Compound	Space group	Method	Cohesive energy E<sub>c</sub> [eV atom⁻¹]
Ir5Pd	Amm2	ML-r²SCAN	6.53
As<sub>2</sub>CoO<sub>6</sub>	#9	ML-r²SCAN	4.32
As<sub>2</sub>CuS<sub>6</sub>	#15	ML-r²SCAN	3.05
Au<sub>4</sub>InMg	#65	ML-r²SCAN	3.29
Ga<sub>5</sub>In<sub>4</sub>	#12	ML-r²SCAN	2.56
Al<sub>6</sub>AuCu	#2	ML-r²SCAN	3.71
NiPo<sub>2</sub>Sr	#160	ML-r²SCAN+rVV10	3.55
GdHgLiMg<sub>3</sub>S<sub>6</sub>	#1	ML-r²SCAN	3.89
Ca<sub>4</sub>CrMo<sub>3</sub>N<sub>12</sub>Na<sub>4</sub>	#82	ML-r²SCAN	4.62
Ga<sub>2</sub>GeNiSm	#129	ML-r²SCAN	4.33
C<sub>8</sub>H<sub>24</sub>Br<sub>2</sub>N<sub>4</sub>	#2	ML-r²SCAN+rVV10	3.92
Br<sub>3</sub>ClO<sub>2</sub>Ru<sub>2</sub>	#12	ML-r²SCAN	3.64
Ba6PtAg2Au	P21/c	ML-r²SCAN	3.14
Mg<sub>12</sub>P<sub>7</sub>	#174	ML-r²SCAN	3.04
Na<sub>2</sub>V<sub>2</sub>Y	#136	ML-r²SCAN	2.88
AuCoLiZr	#187	ML-r²SCAN	4.18